These calculated values have been blurred a little, so none is exact

Interstitial O atoms in charge state -2 in ZnS (F-43m) (zinc-blende) was studied in approximate r2SCAN, where its diffusion barrier (in all three dimensions) equals 1.81 eV. Ge on Ga's site next to interstitial N in wurtzite GaN (P63mc) was studied in approximate HSE06, where its reaction energy gain for Ge_Ga(+1) + N_i(-1) → Ge_Ga–N_i(0) equals 0.71 eV. Within approximate HSE06, La substituting for Zr next to a single O vacancy in Hf0.5Zr0.5O2 in hafnia's polar orthorhombic form, with Hf and Zr in alternate (001) planes is found to have an energy gain upon La_Zr(-1) + v_O(0) → La_Zr–v_O(-1) of 0.36 eV. Within approximate HSE06, carbon substituting for boron paired with nitrogen in place of one boron atom in hexagonal BN is found to have a complex binding energy, C_B(+1) + N_B(+1) → C_B–N_B(+2) of -1.8 eV. Within approximate HSE06, a nearest-neighbor pair of F substituting for O and Ba in place of one Hf atom in monoclinic HfO2 (remark: the host may rearrange around Ba_Hf–F_O(+2); a lower state of Ba_Hf–F_O(+2) may be missing; the host may rearrange around Ba_Hf(+1); a lower state of Ba_Hf(+1) may be missing) is found to have a binding energy (positive if they attract) (Ba_Hf(+1) + F_O(+1) → Ba_Hf–F_O(+2)) of 0.45 eV. Within approximate r2SCAN, Sc on Cd moving with a neighbouring V_Cd in the -1 charge state in CdTe (zinc-blende) is found to have an activation energy for migration (in all three dimensions) of 1.1 eV. A complex of P occupying one Si site and a single N vacancy at nearest-neighbour separation in β-Si3N4 was studied in approximate HSE06 (remark: P_Si–v_N can rearrange into a lower defect), where its CBM-referenced depth of ε(0/-3) equals 1.44 eV. The nearest-neighbour configuration of substitutional S on the P site and Si occupying one In site in zinc-blende InP (F-43m) was studied in approximate HSE06, where its (+2/+1) level measured from the valence band maximum equals 1.9 eV.